ML-DFT-r2SCAN gives Zr6Ti4Co10Pd5 (R-3m, no. 166) a longitudinal sound speed of 5.40 km/s.
ML-DFT-r2SCAN predicts that Mg4Pt5Bi (P4/mmm, no. 123) has a longitudinal sound speed of 3.73 km/s.